Predictions of a model fitted to DFT for possibly hypothetical materials (not simulated directly):

At the ML-r²SCAN level, orthorhombic LaNiPd (space group Imma) shows a G of 30 GPa.
According to ML-r²SCAN, tetragonal Co3GaSc4 (space group P4/mmm) has a predicted Eg of 0.0 eV.